ordered ZnTe0.5Se0.5 [No. 156], (11-20) surface, from the bulk band edges
functional: ML-r²SCAN+rVV10
ionization potential: 5.3 eV

LiVSi2O6 clinopyroxene [No. 15], (111) surface, from the bulk band edges
functional: ML-r²SCAN+U
ionization potential: 5.8 eV